Estimated by a model fitted to DFT

Crystal & Symmetry & System & Theory & Remark & Result \\
\hline
wurtzite AlN & P63mc & nearest-neighbour configuration of substitutional Ca on the Al site and the Si-on-N substitution & ML-predicted HSE06 & - & binding energy with the Fermi level at the conduction band's bottom -0.67 eV \\
zinc-blende GaAs & - & complex of the Be-on-Ga substitution and substitutional P on the As site at nearest-neighbour separation & ML-predicted HSE06 & - & binding energy (positive if they attract) (Be_Ga(-1) + P_As(0) → Be_Ga–P_As(-1)) -0.01 eV \\
monoclinic HfO2 & - & complex of substitutional Lu on the Hf sublattice and a vacant Hf site & ML-predicted HSE06 & - & binding energy of the -5 complex -0.67 eV \\
wurtzite ZnO & P63mc & substitutional Br on the O site immediately neighbouring Mn occupying one Zn site & surrogate HSE06 & - & charge-conserving binding energy for Br_O(+1) + Mn_Zn(0) → Br_O–Mn_Zn(+1) 0.19 eV \\
zinc-blende InP & - & Nb in interstitial configuration with charge 0 & ML-predicted r2SCAN & - & long-range migration barrier 1.29 eV \\
α-Al2O3 & - & complex of Li in place of one Al atom and Sn substituting for Al & ML-estimated HSE06 & - & complex binding energy for total charge -3 -0.57 eV \\
rhombohedral LiTaO3 & - & Ge_int carrying total charge 0 & ML-estimated r2SCAN & - & rate-limiting migration barrier 0.8 eV \\
4H-SiC & P63mc & Y at a site normally held by Si next to an interstitial C atom & ML-HSE06 & - & binding energy of the complex formed via Y_Si(-1) + C_i(+1) → Y_Si–C_i(0) 1.28 eV \\
C & Fd-3m & As migration by the vacancy mechanism, diamond-cubic, on C's site, paired with a vacancy of C, charge -2 & ML-predicted r2SCAN & - & migration barrier 7.47 eV \\
hexagonal GaN & - & extra Ni atom between lattice sites in the first coordination shell of one La atom in place of a host Ga atom & surrogate HSE06 & - & binding energy (positive if they attract) (La_Ga(0) + Ni_i(0) → La_Ga–Ni_i(0)) 0.24 eV \\
germanium & - & O interstitial paired with interstitial Fe at nearest-neighbour distance & surrogate HSE06 & - & binding energy at E_F = mid-gap 0.41 eV \\
ZrO2 & P21/c & vacancy-mediated Ca_Zr (V_Zr partner) carrying total charge -6, monoclinic & ML-estimated r2SCAN & - & kinetic barrier to long-range diffusion 2.5 eV \\
bixbyite In2O3 & Ia-3 & one Cu atom in an interstitial position and Zr occupying one In site side by side & estimated HSE06 & - & complex binding energy for total charge +2 -0.23 eV \\
hexagonal La2O3 & - & tantalum on the lanthanum site next to zirconium replacing a lanthanum atom & estimated HSE06 & shallow levels aren't counted & 0/-1 level below the conduction band minimum 0.59 eV \\
rock-salt MgO & - & B interstitial carrying total charge +1 & estimated HSE06 & - & migration barrier 2.13 eV \\
rutile SnO2 & - & In interstitial carrying total charge +1 & estimated HSE06 & - & migration energy 0.57 eV \\
rock-salt TiC & - & vacancy-assisted Sn on C sites (with V_C) & ML-estimated r2SCAN & - & migration barrier 5.82 eV \\
WS2 & - & interstitial Sb atoms carrying total charge +1, bulk 2H & ML-r2SCAN & - & hopping barrier for long-range diffusion 1.14 eV \\
InGaZnO4 & P2/m & vacant Ga site with Be occupying one Ga site as its nearest neighbour, an ordered alloy & estimated HSE06 & shallow levels aren't counted & transition level above valence band (+2/+1) 0.04 eV \\
cubic BN & - & complex of Al substituting for B and interstitial F & ML-HSE06 & shallow levels aren't counted & energy of the +1/0 transition above the valence band top 1.12 eV \\
2H-MoS2 & P63/mmc & first-neighbour pair formed by Li at a site normally held by Mo and the S monovacancy & ML-HSE06 & - & complex binding energy with E_F at the valence band's top 1.62 eV \\
beta-Ga2O3 & C2/m & rhenium atom occupying a gallium site beside iodine in place of one oxygen atom & estimated HSE06 & - & complex binding energy, I_O(+1) + Re_Ga(0) → I_O–Re_Ga(+1) 0.25 eV \\
β-Si3N4 & - & Li substituting for Si adjacent to the Zn_Si substitutional defect & ML-predicted HSE06 & shallow levels aren't counted & (-1/-2) level measured from the valence band maximum 1.52 eV \\
Hf0.5Zr0.5O2 in hafnia's polar orthorhombic form, with Hf and Zr in alternate (001) planes & - & As_Zr-Y_Zr pair & surrogate HSE06 & - & fixed-charge binding energy (q = +1) 0.35 eV \\